Rough figures, taken from calculations and perturbed at random.

Evaluating the energy of segregation to the interface from within GaAs for the fluorine interstitial at the interface between Al0.5Ga0.5As and the GaAs(001) substrate (impurity sheet density 1.56×10¹⁴ cm⁻²) with approximate r2SCAN gives about -0.8 eV.
Using approximate r2SCAN (VASP, relaxed), we find that the E_seg relative to the bulk for the Sb_Si defect coordinated to 3 Ti and 2 Si at site 4 in plane 2 of Si/a-Ti0.50Si0.50 junction sample 11 is -1.27 eV.
For SnSe2 on ZrSe3, the electron barrier from the bottom layer into the top layer expected from approximate r2SCAN+rVV10 with HSE06 band edges is about -1.07 eV.
The approximate r2SCAN (VASP, relaxed) prediction for the electron SBH shift of B in a void of the film (site 1, with 1 Ti, 1 Ge and 2 Si as neighbours) at a contact of amorphous Ti0.50(Si,Ge)0.50 on Si0.5Ge0.5, sample 14 is -0.1 eV.
The table lists the approximate r2SCAN+rVV10 with HSE06 band edges hole barrier from the bottom layer into the top layer for a SnSe/ZnPS3 van der Waals heterostructure (remark: this method failed a lab check: barrier for holes) as -2.19 eV.
For a system consisting of a germanium-for-silicon substitution neighboring a silicon monovacancy in alpha-quartz silicon(IV) oxide (remark: Ge_Si–v_Si(-1) may not be converged; Ge_Si–v_Si(-2) can rearrange into a lower defect; Ge_Si–v_Si(-2) may not be converged; Ge_Si–v_Si can rearrange into a lower defect), the approximate r2SCAN E(-/2-) - E_VBM is about 3.67 eV.
Approximate r2SCAN puts the E_rel (lowest found at r = 4.54 Å, q = -2, zero at the nearest pair) for a nitrogen-for-oxygen substitution neighboring an yttrium-for-zirconium substitution in ordered Hf0.5Zr0.5O2 (Pc, ordered alloy structure) at -0.45 eV.
Modelling the Sn-on-Ga or Sn-on-In substitutional defect at the interface of In0.5Ga0.5P on (001) GaAs (impurity sheet density 1.56×10¹⁴ cm⁻²) with approximate r2SCAN, one finds that the energy of segregation to the interface from within In0.5Ga0.5P is about -0.11 eV.
The approximate r2SCAN upper bound for the barrier height of long-range 3-D migration for nitrogen-vacancy-assisted migration of nitrogen-site arsenic in Si3N4 (trisilicon tetranitride) (P6_3/m, β-phase, singly positive) is 5.04 eV.
Entry for oxygen-vacancy-assisted migration of oxygen-site carbon in ZrSiO4 (zirconium(IV) silicate) (I4_1/amd, zircon-type, doubly negative): approximate HSE06 max. E_TS over solute jumps = about 3.89 eV.
Approximate r2SCAN puts the association energy (V_O^{2+} + V_O^{2+} -> (V_O–V_O)^{4+}, positive means attraction) for an oxygen divacancy in zircon-type hafnium(IV) silicate at 1.55 eV.
The approximate r2SCAN value of the energy of segregation to the interface from within GaN for the Be-on-Ga or Be-on-In substitutional defect at the interface of In0.25Ga0.75N on (0001) GaN (impurity sheet density 2.85×10¹⁴ cm⁻²) is -0.2 eV.
Estimated E_seg relative to the bulk for Sn substituting for Si in plane 2 (site 1, 4 Si neighbors) at the a-Mo0.33Si0.67/Si interface, sample 2 (approximate HSE06+SOC): 0.26 eV.
For Ar migration by the interstitial mechanism in GaSb (F-43m, zinc-blende, charge 0), the migration barrier in all three dimensions at the approximate HSE06 level of theory is 1.43 eV.
